Predictions of a model fitted to DFT for materials that may not exist (not calculations).

When CaCo3O(VO4)3 (R3) is calculated with ML-r²SCAN+U, the energy of the next same-spin conduction band above the lowest conduction band is 0.03 eV.
When KBaCrO4 (Pnma) is calculated with ML-r²SCAN+U, the energy of the next same-spin conduction band above the lowest conduction band is 0.00 eV.